Mo(110) on NiGe(210) (MnP structure) | ML-r²SCAN+rVV10 (remark: this method failed a lab check) | work of separation (WoS): 3.5 J/m^2
monoclinic KMg3NaO4 (Cm, #8) | ML-DFT-r2SCAN | static dielectric constant: 9
(110)-oriented tetragonal In2Pd13 surface (P4/mmm, #123) | ML-RPBE | work function: 4.6 eV
hexagonal Ag2AuCoF8 (P63/m, #176) | ML-DFT-HSE06 | predicted energy band gap: 1.5 eV
tetragonal AsCrMnO6 (P42nm, #102), at a temperature of 300 K | ML-r²SCAN+U | isotope-pure lattice thermal conductivity (LTC): 38 W/(m·K)
(210)-oriented cubic HfNb2Re surface (Fm-3m, #225) | ML-DFT-r2SCAN | work function: 3.9 eV
amorphous 25.8Y2O3–37.7SiO2–36.5HfO2 (mol%) | ML-r²SCAN+rVV10 (remark: a learned potential made the glass) | mass density (ρ): 5.7 g/cm3
orthorhombic Au3Fe2Ta6V (Pmmn, #59) | ML-DFT-r2SCAN | predicted energy band gap: 0.0 eV
ScRe in contact with a-ZrO2 | ML-DFT-r2SCAN (remark: a learned potential made the glass) | unrelaxed W_sep: 4.3 J/m^2
Yb contact to diamond(111) | ML-r²SCAN with HSE06 band edges (remark: this method failed a lab check) | Schottky barrier to the conduction band: 4.1 eV
amorphous Ge45Ga32As23 oxide | ML-DFT-r2SCAN (remark: a learned potential made the glass) | εs: 8
BaMnP (P63/mmc), (10-11) surface | ML-DFT-r2SCAN | γ_surf: 0.7 J/m^2
orthorhombic Nb2O4Sr (Pbcm, #57), Cl replacing O (Cl_{O}) | ML-DFT-HSE06 (remark: further charges may be stable) | (+1/0) thermodynamic transition level above the valence band edge: 0.7 eV
Zr3Fe contact to GaAs(100) | ML-DFT-r2SCAN | interfacial energy σ: -0.7 J/m^2
amorphous Si51Al38Sc11 oxide | ML-DFT-HSE06 (remark: a learned potential made the glass) | predicted electronic band gap taking tail states into account: 5.6 eV
amorphous 69.5La2O3–30.5CaO (mol%) | ML-DFT-r2SCAN (remark: a learned potential made the glass) | εs: 24
γ-nickel, Sr at infinite dilution | ML-DFT-r2SCAN | solution enthalpy referenced to the pure solute element: 3.7 eV
tetragonal Al2CuPt3 (P4/mmm, #123), Pt/Al site exchange, charge: 0 | ML-DFT-r2SCAN | total energy change on exchanging the positions of two nearby atoms: 1.9 eV
1L-PtSe2 on a NiSi2(110) electrode | ML-r²SCAN+rVV10 with HSE06 band edges (remark: this method failed a lab check) | Schottky barrier to the conduction band: 0.8 eV
(111)-oriented monoclinic Ca2MnO6Sn surface (P21/c, #14) | ML-r²SCAN+U | ionization energy: 6.4 eV
rhombohedral Br2HgINa (R-3m, #166) | ML-DFT-HSE06 | predicted energy band gap: 2.5 eV
orthorhombic C6Ge3Ti4V3 (Pnna, #52) | ML-DFT-r2SCAN | electrical resistivity at 300 K: 53 μΩ·cm
In0.1875Al0.8125P/GaAs0.25P0.75 on GaP(110) | ML-HSE06 + SOC (remark: this method failed a lab check) | VBO (In0.1875Al0.8125P relative to GaAs0.25P0.75): -0.5 eV
monoclinic H10N2P2Pd6 (P21, #4) | ML-r²SCAN+rVV10 | predicted energy band gap: 0.0 eV